## Nb3Co4Ga2 (P-3m1), (01-13) surface
ML-DFT-r2SCAN results
surface energy γ: 2.37 J/m^2

## As4Se3S3 (R-3)
ML-DFT-r2SCAN results
average electron effective mass: 0.51 mₑ

## FrHf6(CN2)2F21 (R3)
ML-r²SCANh results
remark: without LO-TO splitting
highest Γ-point phonon frequency: 2064 cm-1

## a-ZrO2/Pb3Al interface
ML-DFT-r2SCAN results
remark: a learned potential made the glass
work of separation W_sep without relaxation: 0.79 J/m^2

## InTaO4 (P2/c), In_Ta + Ta_In antisite pair, charge: 0
ML-DFT-r2SCAN results
swap energy ΔE_swap for two nearby atoms: 1.47 eV

## BaRhF6 (R-3)
ML-DFT-HSE06 results
estimated VBM–CBM gap: 2.27 eV

## Mg2Si(111) (Fm-3m)/KBaBr3(010) (Pnma)
ML-r²SCAN+rVV10 results
remark: this method failed a lab check
interface separation energy: 0.43 J/m^2

## Hf3CoSi3 (Cmcm)
ML-revTPSS results
enthalpy of formation: -0.85 eV/atom

## GaMnSi2O6 (C2/c)
ML-r²SCAN+U and HSE06 results
static dielectric constant κ: 8.3

## NiTe2/ML HfS2
ML-r²SCAN+rVV10 with HSE06 band edges results
remark: this method failed a lab check
n-type SBH: 0.28 eV

## V2Ni3Sb5Se5 (C2/m)
ML-DFT-HSE06 results
estimated VBM–CBM gap: 0.00 eV

## Ag4ZnSi2S7 (Cc)
ML-DFT-HSE06 results
ε∞: 5.53

## Hf-Ga-Zr-O glass (cation ratio Hf:Ga:Zr = 60:35:5)
ML-r²SCAN with HSE06's shift results
remark: a learned potential made the glass; this method failed a lab check
estimated Tauc gap: 5.17 eV

## a-Si0.9Al0.1O1.67N0.19/ML WSe2 heterojunction
ML-r²SCAN with hybrid band edges results
remark: a learned potential made the glass; this method failed a lab check
CBO (barrier for electrons): 2.16 eV

## YScZn2Co2Cu2O10 (P-1)
ML-r²SCAN+U results
direction-averaged coefficient of linear thermal expansion (CLTE) at 300 K: 7.5 ppm/K

## Sc4Zr5W2C8 (P3m1)
ML-DFT-r2SCAN results
shear modulus: 101 GPa